Estimated by a model fitted to DFT

ML-predicted HSE06 hybrid DFT run on alpha-Al2O3 [R-3c], F on O's site next to Sn on Al's site finished: binding energy (positive if they attract) (between neutral defects) = 3.73 eV
surrogate HSE06 hybrid DFT run on monoclinic HfO2 [P21/c], Ba on Hf's site next to Be on Hf's site finished: binding energy (positive if they attract) (Ba_Hf(0) + Be_Hf(0) → Ba_Hf–Be_Hf(0)) = 2.59 eV
ML-estimated HSE06 hybrid DFT run on zinc-blende GaAs [F-43m], Ag on Ga's site next to a vacancy of Ga finished: binding energy (positive if they attract) (Fermi level at the valence band's top) = 0.95 eV
estimated HSE06 hybrid DFT run on silicon-I, (C_Si + K_i) complex finished: binding energy (positive if they attract) (C_Si(0) + K_i(+1) + 2 e⁻ → C_Si–K_i(-1)) = -0.13 eV
estimated HSE06 hybrid DFT run on wurtzite AlN [P63mc], I on N's site next to Si on Al's site finished: binding energy (positive if they attract) (I_N(+2) + Si_Al(+1) → I_N–Si_Al(+3)) = -1.17 eV
ML-HSE06 hybrid DFT run on BN [F-43m], C on B's site next to Fe on B's site finished: binding energy (positive if they attract) (Fermi level at the valence band's top) = -0.56 eV
surrogate HSE06 hybrid DFT run on alpha-quartz SiO2 [P3221], interstitial Be next to interstitial O finished: binding energy (positive if they attract) (between neutral defects) = 5.71 eV
ML-predicted HSE06 hybrid DFT run on monoclinic zirconia, (Sc_Zr + O_i) complex finished: binding energy (positive if they attract) (Sc_Zr(-1) + O_i(+1) → Sc_Zr–O_i(0)) = 0.54 eV
estimated HSE06 hybrid DFT run on β-Si3N4 [P63/m], S on N's site next to S on N's site finished: binding energy (positive if they attract) (between neutral defects) = 1.38 eV
ML-estimated HSE06 hybrid DFT run on 4H-SiC [P63mc], Si on C's site next to interstitial K finished: binding energy (positive if they attract) (Si_C(0) + K_i(+1) → Si_C–K_i(+1)) = 0.26 eV
ML-HSE06 hybrid DFT run on bixbyite indium oxide, (Mo_In + Si_In) complex finished: binding energy (positive if they attract) (Fermi level at mid-gap) = -0.2 eV
ML-estimated HSE06 hybrid DFT run on ordered Hf0.5Zr0.5O2 [Pc], (Re_Hf + Zn_Hf) complex, alloy in an ordered configuration finished: binding energy (positive if they attract) (Re_Hf(0) + Zn_Hf(-2) → Re_Hf–Zn_Hf(-2)) = 0.18 eV
ML-HSE06 hybrid DFT run on rutile GeO2 [P42/mnm], Cl on O's site next to Te on O's site finished: binding energy (positive if they attract) (Cl_O(+1) + Te_O(+4) → Cl_O–Te_O(+5)) = -0.67 eV
estimated HSE06 hybrid DFT run on beta-gallium oxide [C2/m], (B_Ga + Mn_Ga) complex finished: binding energy (positive if they attract) (B_Ga(0) + Mn_Ga(0) → B_Ga–Mn_Ga(0)) = 0.17 eV
ML-predicted HSE06 hybrid DFT run on cubic diamond (carbon), (Pd_C + Sb_C) complex finished: binding energy (positive if they attract) (Pd_C(+1) + Sb_C(+1) → Pd_C–Sb_C(+2)) = -0.65 eV
estimated HSE06 hybrid DFT run on 2H-molybdenum disulfide [P63/mmc], (Ti_Mo + W_Mo) complex finished: binding energy (positive if they attract) (Ti_Mo(0) + W_Mo(0) → Ti_Mo–W_Mo(0)) = -0.13 eV